Surrogate-model predictions

formula  functional  remark  work of separation [J/m²]
V₃B₄(112) (Immm)/InTe(100) (Fm-3m) interface  estimated r²SCAN+rVV10  -  1.47
Gd₂BiO₂(101) (I4/mmm)/Nb₅Se₄(100) (I4/m) interface  estimated r²SCAN+rVV10  -  0.7
WP₂(010) (Cmc2₁)/YGe(001) (Cmcm) interface  estimated r²SCAN+rVV10  -  1.63
La(110) (Fm-3m)/KBr(110) (Fm-3m) interface  estimated r²SCAN+rVV10  this method failed a lab check: work of separation  0.51
ThP(100) (Fm-3m)/K₂Te(110) (Fm-3m) interface  estimated r²SCAN+rVV10  this method failed a lab check: work of separation  0.53
LaBi(100) (Fm-3m)/MgBr₂(0001) (P-3m1) interface  estimated r²SCAN+rVV10  this method failed a lab check: work of separation  0.22
Ta₂N(10-10) (P-31m)/ZnF₂(110) (P4₂/mnm) interface  estimated r²SCAN+rVV10  this method failed a lab check: work of separation  1.95
YAg(111) (Pm-3m)/K₃P(0001) (P6₃/mmc) interface  estimated r²SCAN+rVV10  this method failed a lab check: work of separation  0.77
Ag(111) (Fm-3m)/Sc₅Si₃(0001) (P6₃/mcm) interface  estimated r²SCAN+rVV10  -  2.22
P63/mmc YCuO2(11-20) on F-43m BeTe(110)  estimated r²SCAN+rVV10  -  0.76
R3m NiS(11-20) on Im-3m V(100)  estimated r²SCAN+rVV10  -  4.68
Fm-3m Au(100) on R-3m NaHF2(01-12)  estimated r²SCAN+rVV10  this method failed a lab check: work of separation  0.33
Tc(10-10) (P6₃/mmc)/KDyS₂(10-14) (R-3m) interface  estimated r²SCAN+rVV10  this method failed a lab check: work of separation  1.62
In(001) (I4/mmm)/RbGeI₃(110) (Pm-3m) interface  estimated r²SCAN+rVV10  this method failed a lab check: work of separation  0.22
Pbcn Mo2C(101) on P-3m1 SrZn2P2(0001)  estimated r²SCAN+rVV10  this method failed a lab check: work of separation  2.45
Rh(111) on N-ended TaN(11−21) (ε-TaN structure)  estimated r²SCAN+rVV10  this method has passed no lab check, and failed one on pairs that react  3.52